Estimates, from a fitted model

For each compound: ML-estimated thermal conductivity k [W/(m K)]; ML-estimated shear modulus [gigapascals]
Ge2H6S is 4.4, 6.1
Sr3Cr2P4 is 2.6, 35
CuBiN2 is 11, 40
Na7Cr2Br3O17 is 1.4, 16
BaMgSn is 1.6, 22
SmNb3O9 is 1.6, 72
SrCa6Zn5Sb2P6 is 1.9, 35
Na3NdAs2S8 is 1.0, 12